Approximate values from a learned model for real and hypothetical materials (not calculations).

With ML-r²SCAN+rVV10, we obtain for orthorhombic Sn2RbCsI6(110) surface [Pmn21] a surface energy of 0.19 J/m2.
Calculations on the (110) surface of Ta3Ni [Fm-3m] with ML-r2SCAN meta-GGA yield a surface energy of 2.46 J/m2.